Cu₂Sn₂Hf₃Se₈ in C2/m; ML-r2SCAN; hole effective mass m_p*: 0.5 mₑ
ReC₃NH₅Br in P1̄; ML-r²SCAN+rVV10; hole effective mass m_p*: 10 mₑ